# Estimates from a network trained on simulations for real and hypothetical materials

ML-DFT (r2SCAN) predicts that LaRu₂Ga₂Si (space group No. 123) has a states at the Fermi level of 0.422 per eV per atom.
ML-DFT (r2SCAN) predicts that La2NiAuGe2 (space group P-6m2) has a states at the Fermi level of 0.497 per eV per atom.
ML-DFT (r2SCAN) predicts that SbAl₄B (space group No. 141) has a states at the Fermi level of 0.197 per eV per atom.
ML-DFT (r2SCAN) predicts that Ti₃Fe₈Zn (space group No. 160) has a states at the Fermi level of 0.605 per eV per atom.
ML-DFT (r2SCAN) predicts that YAg₄Cd₈ (space group No. 139) has a states at the Fermi level of 0.398 per eV per atom.
ML-DFT (r2SCAN) gives La₉Sc₃Fe₄Si₁₂ (space group No. 12) a states at the Fermi level of 0.429 per eV per atom.
ML-DFT (r2SCAN) gives SrYIn₃Cu₄Ag (space group No. 115) a states at the Fermi level of 0.461 per eV per atom.
ML-DFT (r2SCAN) gives Mg₂ZnAl₃ (space group No. 194) a states at the Fermi level of 0.355 per eV per atom.
ML-DFT (r2SCAN) predicts that Ca₂MgAl₄Ge₃ (space group No. 115) has a states at the Fermi level of 0.359 per eV per atom.
ML-DFT (r2SCAN) gives Sc₄AuZn₃ (space group No. 123) a states at the Fermi level of 0.662 per eV per atom.
ML-DFT (r2SCAN) gives La₂CuIn (space group No. 26) a states at the Fermi level of 0.75 per eV per atom.
ML-DFT (r2SCAN) gives La₄Ni₂Zn₅ (space group No. 10) a states at the Fermi level of 0.74 per eV per atom.
ML-r2SCAN+rVV10 gives La₅Sn₂As (space group No. 140) a states at the Fermi level of 0.72 per eV per atom.
ML-r2SCAN+rVV10 predicts that Y₅Ag₃S (space group No. 193) has a states at the Fermi level of 0.75 per eV per atom.
ML-DFT (r2SCAN) predicts that W₅As₄ (space group No. 87) has a states at the Fermi level of 0.330 per eV per atom.
ML-DFT (r2SCAN) gives Ca4Mg2Cd3In5 (space group P2/c) a states at the Fermi level of 0.386 per eV per atom.